ML-DFT (r2SCAN) predicts that the orthorhombic RbCuGeSe3(011) surface in Fddd, #70 has an ionization potential (IP) of 4.20 eV.
ML-r2SCAN+rVV10 gives the rhombohedral Cu3HgTeI3(10-17) surface in R3m, #160 an ionization potential (IP) of 4.95 eV.
ML-DFT (r2SCAN) gives the rhombohedral Gd3LuGe4O14(11-20) surface in R-3m, #166 an ionization potential (IP) of 5.65 eV.
ML-r2SCAN+rVV10 predicts that the triclinic KAmSe2S6(010) surface in P1, #1 has an ionization potential (IP) of 5.14 eV.
ML-DFT (r2SCAN) predicts that the orthorhombic RbInSiTe4(010) surface in I222, #23 has an ionization potential (IP) of 5.11 eV.
ML-DFT (r2SCAN) predicts that the tetragonal Sr10Sc3Ti4AlO22F4(211) surface in I4/mmm, #139 has an ionization potential (IP) of 4.73 eV.
ML-DFT (r2SCAN) gives the (10-1) surface of Sr3CaMg2In4Sb2O17 in P21/c an ionization potential (IP) of 5.52 eV.
ML-r2SCAN+rVV10 predicts that the rhombohedral strontium hafnium zirconium oxide Sr9Hf2Zr4O21(01-15) surface in R3c, #161 has an ionization potential (IP) of 4.54 eV.
ML-r2SCAN+U gives the (111) surface of BiCdO2I in P21/m an ionization potential (IP) of 6.08 eV.
ML-DFT (r2SCAN) gives the (001) surface of CeHf2N4 in Pnma an ionization potential (IP) of 4.52 eV.
ML-DFT (r2SCAN) gives the zircon-type PbThV2O8(112) surface in I-4m2, #119 an ionization potential (IP) of 6.78 eV.
ML-DFT (r2SCAN) predicts that the (010) surface of GeCu2SnS4 in I222 has an ionization potential (IP) of 5.37 eV.